# ML estimates for real and hypothetical materials (not calculations)

glassy (SiO2)0.658(Al2O3)0.275(B2O3)0.067; ML-r²SCAN+rVV10 (remark: a learned potential made the glass); Young's modulus E 79 GPa
amorphous Cu49Zr32Ni10B9; ML-r²SCAN (remark: a learned potential made the glass; the modulus is about 15% above a fully relaxed glass's); Young's modulus E 97 GPa
glassy (Al2O3)0.266(SiO2)0.43(TeO2)0.304; ML-r²SCAN+rVV10 (remark: a learned potential made the glass); Young's modulus E 71 GPa
glassy (SnO2)0.691(SiO2)0.138(In2O3)0.064(WO3)0.106; ML-r²SCAN+rVV10 (remark: a learned potential made the glass); Young's modulus E 104 GPa
glassy Ge50Sb23Te27 (at.%); ML-r²SCAN+rVV10 (remark: a learned potential made the glass); Young's modulus E 39.6 GPa
amorphous Te31P17Y12Se40; ML-r²SCAN+rVV10 (remark: a learned potential made the glass); Young's modulus E 21.2 GPa
amorphous B55Zn28Zr17 oxide; ML-r²SCAN+rVV10 (remark: a learned potential made the glass); Young's modulus E 76 GPa
melt-quenched amorphous Al81Ta8P11 (at.%); ML-r²SCAN (remark: a learned potential made the glass; the modulus is about 15% above a fully relaxed glass's); Young's modulus E 103 GPa